# Approximate values from a learned model (not simulated directly)

Q: What does ML-DFT-r2SCAN give for Li in Ru at 850 K?
A: The free energy of segregation to grain boundaries is -0.5 eV.

Q: What does ML-r²SCAN+rVV10 give for Ba2AgErSe4 (P2/m)?
A: The shear modulus is 24 GPa.

Q: What does ML-DFT-r2SCAN give for triclinic NbLi$_{4}$KO$_{5}$ (P$\bar{1}$)?
A: The hole mass is 4 m_e.

Q: What does ML-DFT-r2SCAN give for the Pd$_{2}$B/β-Ga$_{2}$O$_{3}$($\bar{2}$01) interface?
A: The interface energy is 0.9 J/m².

Task: estimate the ML-DFT-r2SCAN result for hexagonal Rb$_{11}$As$_{10}$O$_{33}$ (P$\bar{6}$m2).
Answer: estimated band gap 0.1 eV

Q: What does ML-r²SCAN+rVV10 give for a-Te$_{24.8}$Sr$_{12.8}$O$_{62.4}$ (remark: a learned potential made the glass)?
A: The density is 5.1 g/cm³.

Q: What does ML-DFT-r2SCAN give for a (1 3 0)-oriented surface of orthorhombic SnAl$_{2}$O$_{5}$ (Cmcm) (from the bulk band edges)?
A: The ionization potential is 7.1 eV.

Q: What does ML-DFT-r2SCAN give for orthorhombic PbCd$_{6}$MnS$_{8}$ (Pnma)?
A: The shear modulus is 17 GPa.

Q: What does ML-DFT-r2SCAN give for hexagonal Ag$_{2}$Mg$_{3}$Y$_{3}$ (P$\bar{6}$2m)?
A: The plasma frequency is 3.5 eV.

Q: What does ML-optB86b-vdW give for TlI (P4/nmm)?
A: The estimated band gap is 1.9 eV.

Q: What does ML-DFT-r2SCAN give for orthorhombic MnS$_{2}$ (Pnnm)?
A: The shear modulus is 39 GPa.

Task: estimate the ML-RPBE result for a (1 1 0)-oriented surface of chalcopyrite MnGeAs$_{2}$.
Answer: adsorption energy of H by RPBE 0.0 eV